Within ML-r2SCAN+rVV10 with HSE06 band edges, monolayer MoSSe (S side down)/Cu3Au(111) (remark: this method failed a lab check) is found to have a Schottky barrier to the conduction band of 0.39 eV.

Within ML-r2SCAN+rVV10 with HSE06 band edges, monolayer BiOI/Ag(111) (remark: this method failed a lab check) is found to have a Schottky barrier to the conduction band of -0.57 eV.

monolayer ZrSe3/Ag(110) was studied in ML-r2SCAN+rVV10 with HSE06 band edges (remark: this method failed a lab check), where its Schottky barrier to the conduction band equals 0.32 eV.

Within ML-r2SCAN+rVV10 with HSE06 band edges, monolayer Bi2Te3/Mo(111) (remark: this method failed a lab check) is found to have a Schottky barrier to the conduction band of -0.73 eV.

Within ML-r2SCAN+rVV10 with HSE06 band edges, monolayer antimonene/Mo(110) (remark: this method failed a lab check) is found to have a Schottky barrier to the conduction band of 0.83 eV.

monolayer WSSe (S side down)/NiAl(110) was studied in ML-r2SCAN+rVV10 with HSE06 band edges (remark: this method failed a lab check), where its Schottky barrier to the conduction band equals 0.56 eV.

monolayer InSe/In(001) was studied in ML-r2SCAN+rVV10 with HSE06 band edges (remark: this method failed a lab check), where its Schottky barrier to the conduction band equals 0.14 eV.

Within ML-r2SCAN+rVV10 with HSE06 band edges, monolayer BiOCl/ZrTe2 (remark: this method failed a lab check) is found to have a Schottky barrier to the conduction band of 0.32 eV.

monolayer SnS/ZrSiS was studied in ML-r2SCAN+rVV10 with HSE06 band edges (remark: this method failed a lab check), where its Schottky barrier to the conduction band equals 1.63 eV.

monolayer MoS2/Cr(110) was studied in ML-r2SCAN+rVV10 with HSE06 band edges (remark: this method failed a lab check), where its Schottky barrier to the conduction band equals 0.85 eV.

Within ML-r2SCAN+rVV10 with HSE06 band edges, monolayer antimonene on Sn(101) (remark: this method failed a lab check) is found to have a Schottky barrier to the conduction band of 0.74 eV.

Within ML-r2SCAN+rVV10 with HSE06 band edges, monolayer α-In2Se3 (octahedral In down)/NiSi2(111) (remark: this method failed a lab check) is found to have a Schottky barrier to the conduction band of -0.44 eV.

Within ML-r2SCAN+rVV10 with HSE06 band edges, monolayer WSSe (S side down)/Tl(0001) (remark: this method failed a lab check) is found to have a Schottky barrier to the conduction band of 0.21 eV.

monolayer HfS2 on Ag(110) was studied in ML-r2SCAN+rVV10 with HSE06 band edges (remark: this method failed a lab check), where its Schottky barrier to the conduction band equals 0.23 eV.

monolayer PtTe2/Ru(10-11) was studied in ML-r2SCAN+rVV10 with HSE06 band edges (remark: this method failed a lab check), where its Schottky barrier to the conduction band equals 1.07 eV.

Within ML-r2SCAN+rVV10 with HSE06 band edges, monolayer WSi2N4/TaC(100) (remark: this method failed a lab check) is found to have a Schottky barrier to the conduction band of 0.39 eV.

Within ML-r2SCAN+rVV10 with HSE06 band edges, monolayer WS2/Ni(100) (remark: this method failed a lab check) is found to have a Schottky barrier to the conduction band of 0.86 eV.

Within ML-r2SCAN+rVV10 with HSE06 band edges, monolayer ZrSe3 on Pd(111) (remark: this method failed a lab check) is found to have a Schottky barrier to the conduction band of 0.36 eV.

Within ML-r2SCAN+rVV10 with HSE06 band edges, monolayer BiOCl/Nb(110) (remark: this method failed a lab check) is found to have a Schottky barrier to the conduction band of -0.45 eV.

Within ML-r2SCAN+rVV10 with HSE06 band edges, monolayer HfSe2/Cr(110) (remark: this method failed a lab check) is found to have a Schottky barrier to the conduction band of 0.30 eV.

monolayer antimonene/Zn(10-10) was studied in ML-r2SCAN+rVV10 with HSE06 band edges (remark: this method failed a lab check), where its Schottky barrier to the conduction band equals 0.79 eV.

monolayer WSSe (Se side down)/V(110) was studied in ML-r2SCAN+rVV10 with HSE06 band edges (remark: this method failed a lab check), where its Schottky barrier to the conduction band equals 0.96 eV.

Within ML-r2SCAN+rVV10 with HSE06 band edges, monolayer ZrS2 on AuAl2(111) (remark: this method failed a lab check) is found to have a Schottky barrier to the conduction band of 0.36 eV.

monolayer WSSe (S side down)/PdBi2 was studied in ML-r2SCAN+rVV10 with HSE06 band edges (remark: this method failed a lab check), where its Schottky barrier to the conduction band equals 0.26 eV.

Within ML-r2SCAN+rVV10 with HSE06 band edges, monolayer TiS3/Pt3Sn(111) (remark: this method failed a lab check) is found to have a Schottky barrier to the conduction band of 0.21 eV.

Within ML-r2SCAN+rVV10 with HSE06 band edges, monolayer MoS2/CoSi2(110) (remark: this method failed a lab check) is found to have a Schottky barrier to the conduction band of 0.58 eV.

Within ML-r2SCAN+rVV10 with HSE06 band edges, monolayer SnSe2/Ir(111) (remark: this method failed a lab check) is found to have a Schottky barrier to the conduction band of 0.11 eV.

monolayer TiS3 on Pd(110) was studied in ML-r2SCAN+rVV10 with HSE06 band edges (remark: this method failed a lab check), where its Schottky barrier to the conduction band equals 0.35 eV.

monolayer Sb2Te3/Zn(10-10) was studied in ML-r2SCAN+rVV10 with HSE06 band edges (remark: this method failed a lab check), where its Schottky barrier to the conduction band equals -0.15 eV.

monolayer Bi2Se3/Nb(110) was studied in ML-r2SCAN+rVV10 with HSE06 band edges (remark: this method failed a lab check), where its Schottky barrier to the conduction band equals -0.42 eV.

Within ML-r2SCAN+rVV10 with HSE06 band edges, monolayer HfSe2/Mg(10-10) (remark: this method failed a lab check) is found to have a Schottky barrier to the conduction band of 0.16 eV.

monolayer GeS on Sb(0001) was studied in ML-r2SCAN+rVV10 with HSE06 band edges (remark: this method failed a lab check), where its Schottky barrier to the conduction band equals 1.16 eV.